AuTaSe<sub>4</sub> [P4/mmm] by ML-r2SCAN+rVV10 → cohesion energy 4.20 eV/atom
Hf<sub>6</sub>CoSi<sub>2</sub> [P-62m] by ML-r²SCAN → cohesion energy 6.40 eV/atom
Cs<sub>2</sub>MnAl(CN)<sub>6</sub> [P2<sub>1</sub>/c] by ML-r2SCAN+rVV10 → cohesion energy 5.58 eV/atom
Co<sub>3</sub>Te<sub>2</sub> [P2<sub>1</sub>/m] by ML-r2SCAN+rVV10 → cohesion energy 3.89 eV/atom
cobalt monoarsenide [Imma] by ML-r²SCAN → cohesion energy 3.99 eV/atom
MgTl<sub>2</sub>O<sub>4</sub> [P4<sub>2</sub>/mbc] by ML-r²SCAN → cohesion energy 3.78 eV/atom
Ga3Fe3Bi2O12 [C2221] by ML-r²SCAN → cohesion energy 4.75 eV/atom
C<sub>8</sub>H<sub>20</sub>Cu<sub>3</sub>F<sub>2</sub>O<sub>14</sub>P<sub>4</sub> [P-1] by ML-r2SCAN+rVV10 → cohesion energy 4.43 eV/atom